Surrogate-model predictions

The (Se_O + W_Hf) complex in hafnium(IV) oxide (space group Pca2₁) was studied in ML-predicted HSE06 hybrid DFT (remark: shallow levels aren't counted), where its transition level above valence band (-4/-6) equals 5.88 eV.

Within ML-predicted HSE06 hybrid DFT, I on O's site next to Y on Mg's site in MgO (space group Fm-3m) (remark: shallow levels aren't counted) is found to have a transition level above valence band (0/-1) of 6.52 eV.